monolayer SnS2 on PtTe2 | ML-r2SCAN+rVV10 | unrelaxed separation energy per unit area: 0.26 J m-2
Ir(110) contact to ZrNCl monolayer | ML-r2SCAN+rVV10 | unrelaxed separation energy per unit area: 0.64 J m-2
TaN(100) contact to BiOI monolayer | ML-r2SCAN+rVV10 | unrelaxed separation energy per unit area: 0.85 J m-2
monolayer BiOBr on CuZn(110) | ML-r2SCAN+rVV10 | unrelaxed separation energy per unit area: 0.31 J m-2
NbS2 contact to MoSe2 monolayer | ML-r2SCAN+rVV10 | unrelaxed separation energy per unit area: 0.36 J m-2
monolayer SnSe2 on Pd(100) | ML-r2SCAN+rVV10 | unrelaxed separation energy per unit area: 2.59 J m-2
monolayer PdSe2 on Ag(110) | ML-r2SCAN+rVV10 | unrelaxed separation energy per unit area: 1.00 J m-2
ZrSiTe contact to PdS2 monolayer | ML-r2SCAN+rVV10 | unrelaxed separation energy per unit area: 0.27 J m-2
NbC(100) contact to GaSe monolayer | ML-r2SCAN+rVV10 | unrelaxed separation energy per unit area: 0.57 J m-2
ZrSiTe contact to Sb2Te3 monolayer | ML-r2SCAN+rVV10 | unrelaxed separation energy per unit area: 0.28 J m-2
Sb(0001) contact to Bi2Se3 monolayer | ML-r2SCAN+rVV10 | unrelaxed separation energy per unit area: 0.29 J m-2
AuAl2(111) contact to BiOI monolayer | ML-r2SCAN+rVV10 | unrelaxed separation energy per unit area: 0.34 J m-2